These calculated values have been blurred a little, so none is exact.

The approximate HSE06 + spin-orbit coupling number for the energy change on segregation from the bulk of the Sb-on-Si substitution with 5 Ti and 4 Si neighbours in the film of the a-Ti₀.₃₃Si₀.₆₇-on-Si contact (site 13, sample 4) is about 0.8 eV.
Within approximate HSE, the Ec − ε(0/-1) for the Hᵢ-Cl_{C} complex in 4H-SiC comes to 0.05 eV.
Next is the In₀.₇₅Ga₀.₂₅As₀.₁₈₇₅P₀.₈₁₂₅/Al₀.₂₅In₀.₇₅P heterojunction, strained to In₀.₅Ga₀.₅P (001), where approximate HSE06 + spin-orbit coupling puts the conduction band offset of the second layer with respect to the first layer at 0.2 eV.
With the approximate HSE functional, the Eb (positive if bound) for (Sc_{Hf}–Y_{Hf})[+1] from Sc_{Hf}[+1] + Y_{Hf}[0] for the Y_{Hf}-Sc_{Hf} complex in m-HfO₂ (remark: the host may rearrange around Sc_Hf–Y_Hf(+1); the host may rearrange around Sc_Hf(+1)) works out to about 1.50 eV.
Applied to Brᵢ diffusion in α-quartz SiO₂ (singly positive), approximate r²SCAN gives the upper-bound migration barrier for 3D percolation as 2.1 eV.
